Rough figures, taken from calculations and perturbed at random.

The conduction-band offset (WSTe minus PtS2) obtained with approximate r²SCAN+rVV10 with HSE06 band edges for WSTe on PtS2 (remark: unreliable, as it has next to no gap) is about 1.35 eV.
The approximate r2SCAN meta-GGA E_seg (from bulk Ge) for Cu (interstitial) at the boundary between the Si0.5Ge0.5 layer and the underlying Ge(001) (1.55×10¹⁴ per cm²) (remark: another sort of site lies lower; the alloy is an ordered stand-in) is about -0.4 eV.
Applied to the R-3m Sb2Te3(0001)/P-62m CaP(10-10) interface, approximate r²SCAN+rVV10 with HSE06 band edges gives the conduction-band offset (Sb2Te3 minus CaP) as about -0.72 eV.
The entry for Li on Ga's site next to Zn on Ga's site in wurtzite GaN (P63mc) (remark: the host may rearrange around Li_Ga–Zn_Ga(0)) records the approximate HSE06 hybrid DFT binding energy of the complex (energy released on pairing) for neutral pair from neutral constituents as 0.0 eV.
The predicted dopant–vacancy binding energy (positive for a bound pair) for the Ag–vacancy pair moving on the Rh sublattice in metallic rhodium (Fm-3m, no. 225, fcc), using approximate r2SCAN meta-GGA, is 0.3 eV.
Approximate r2SCAN meta-GGA predicts the energy of the lowest-lying structure found with net charge -3 and pair distance 4.21 Å, referenced to the closest pair for C on O's site next to La on Zr's site in HfZrO4 (Pc, an ordered alloy) to be -0.7 eV.
The approximate PBE0 functional places the binding energy of the complex (energy released on pairing) for (Mg_Sc-N_O)^3+ from Mg_Sc^1- + N_O^4+ for Mg on Sc's site next to N on O's site in cubic Sc2O3 (Ia-3) at 1.74 eV.
Going by approximate r2SCAN meta-GGA, the E_seg (from bulk Si) for Bi substituting for Ge or Si at the Ge/Si(001) heterointerface (1.69×10¹⁴ per cm²) should be about 0.0 eV.
Turning to the Zn_Ga–Va_P center in 3C-gallium(III) phosphide, the approximate r2SCAN meta-GGA (0/1−) level relative to the valence band maximum amounts to 1.1 eV.
Going by approximate r²SCAN+rVV10 with HSE06 band edges, the valence-band offset (PtO2 minus phosphorene) for 1L-phosphorene/1L-PtO2 (remark: this method failed a lab check: barrier for holes) should be about -2.4 eV.
